amorphous Si41La25Ti19Hf15 oxide
functional: ML-r2SCAN+rVV10
remark: a learned potential made the glass
energy of formation: -3.37 eV/atom

Ca2MoO5 [C2]
functional: ML-HSE06 hybrid DFT
electronic contribution to the dielectric constant: 3.29

GaAs₀.₅₆₂₅Sb₀.₄₃₇₅/In₀.₃₇₅Ga₀.₆₂₅As heterojunction, (001) orientation, at the in-plane lattice constant of In₀.₅₆₂₅Ga₀.₄₃₇₅Sb
functional: ML-HSE06+SOC
remark: this method failed a lab check
VBO (first layer relative to the second layer): 0.19 eV

Ir3GaC [Cmcm]
functional: ML-DFT (PBEsol)
predicted Eg: 0.00 eV

amorphous Hf49Co27P13B11
functional: ML-r2SCAN meta-GGA
remark: a learned potential made the glass
mass density: 11.75 g/cm³

Zn3Si2B2PbO12 [P4/n], at 300 K
functional: ML-r2SCAN meta-GGA
κL (isotopically pure): 4.6 W/mK

Ba₃Ge₄S [I4/mcm]
functional: ML-r2SCAN+rVV10
modulus of rigidity: 23.6 GPa

monoclinic Ni₃Sn₄(201̄) on top of 4H SiC(112̄0)
functional: ML-r2SCAN+rVV10 with HSE06 band edges
remark: this method failed a lab check
electron Schottky barrier: 1.71 eV

Dy₄Sr₃Ge(001) [Pmm2]
functional: ML-RPBE
DFT-RPBE adsorption energy E_ads of H: -0.75 eV

La₀.₅Y₀.₅ScO₃/PbHf₀.₅Ti₀.₅O₃ heterojunction, (001) orientation, at the in-plane lattice constant of SrZr₀.₅Hf₀.₅O₃
functional: an ML model of a dielectric-dependent hybrid+SOC
remark: this method failed a lab check
VBO (first layer relative to the second layer): -0.91 eV

hexagonal CuS(0001) on a tetragonal BaTiO₃(110) substrate
functional: ML-r2SCAN+rVV10
remark: this method failed a lab check
work of separation: 0.87 J/m2

glassy Ge₁₅As₁₂S₇₃
functional: ML-r2SCAN+D3
remark: a learned potential made the glass
ΔEf: -0.12 eV/atom

Ra₂BiTaO₆(111) [C2/m], from the bulk band edges
functional: ML-r2SCAN meta-GGA
ionization potential (IP): 4.82 eV

Ag₂VO₂(AsO₄) [P1̄], Si at the vanadium position (Si(V))
functional: ML-r2SCAN with HSE06 band edges
remark: further charges may be stable
ε(+1/0) − Ev: 0.49 eV

MgRhPtPd [F4̄3m]
functional: ML-r2SCAN meta-GGA
formation energy: -0.37 eV/atom

FeMoO3 [R3c]
functional: ML-r2SCAN+U
modulus of rigidity: 73 GPa

LaGd₃Ho₆Ga₂O₁₈(123) [Immm], from the bulk band edges
functional: ML-r2SCAN meta-GGA
remark: 4f levels left out
ionization potential (IP): 5.93 eV

CeY3S6 [P21/m]
functional: ML-r2SCAN+rVV10
κL (avg., isotopically pure, 300 K, r2SCAN-BTE): 3.6 W/mK

Na2PtSe2 [Cmc21], Na on Pt's site, in the growth that favours it most
functional: ML-r2SCAN with HSE06 band edges
remark: further charges may be stable
formation energy with the Fermi level at midgap: 0.50 eV

YScO₃/K₀.₅Ag₀.₅NbO₃ heterojunction, (001) orientation, at the in-plane lattice constant of SrZrO₃
functional: an ML model of a dielectric-dependent hybrid+SOC
remark: this method failed a lab check
CBO (second layer relative to the first layer): -3.17 eV

Mo3Ir [Pm-3n], (110) surface
functional: ML-r2SCAN meta-GGA
E_vac − EF: 4.34 eV

AgHgAlTe₃(011) [C222₁]
functional: an ML model of the study of adsorption in HSE06+D4 (starting from r2SCAN+rVV10's structures)
E_ads(O) from HSE06+D4: 0.75 eV

amorphous Sb26Si28Sn16Bi30
functional: ML-r2SCAN+rVV10
remark: a learned potential made the glass
energy of formation: 0.12 eV/atom

Ti₃Te₄(101̄0) [P6₃/m]
functional: an ML model of the study of adsorption in HSE06 (starting from r2SCAN's structures)
E_ads of H₂O (HSE06): -1.34 eV

amorphous Hf50Nb34La16 oxide
functional: ML-r2SCAN meta-GGA
remark: a learned potential made the glass
static dielectric constant ε0: 21.0

Sc₄Ta₂C₅ [P2/m]
functional: ML-r2SCAN meta-GGA
modulus of rigidity: 129 GPa

K₃Mn₇PS₁₁(0001) [P3̄]
functional: an ML model of the study of adsorption in HSE06+D4 (starting from r2SCAN+rVV10's structures)
energy of adsorption of CO from the D4-corrected HSE06 hybrid functional: -0.50 eV

CoMn₃(PO₄)₄ [P1]
functional: ML-r2SCAN+U
average electron effective mass: 1.90 m0

digallium pentatelluride [Pnnm]
functional: ML-r2SCAN+rVV10
modulus of rigidity: 15.8 GPa

platinum [Fm3̄m], dilute Zr impurity
functional: ML-r2SCAN meta-GGA
solution energy relative to the elemental solute: -4.37 eV

K4Cu2Te2S [I-42m]
functional: ML-r2SCAN+rVV10
modulus of rigidity: 9.4 GPa

C₆H₆ClO₂PSn(102) [P1̄]
functional: ML-r2SCAN meta-GGA
r2SCAN Ead(OH): 1.08 eV